Surrogate-model predictions

When the Be_i defect in the first coordination shell of the Be_i defect in β-Ga2O3 (C2/m) is calculated with surrogate HSE06, the binding energy evaluated at the host's own trapped hole's level is -1.09 eV.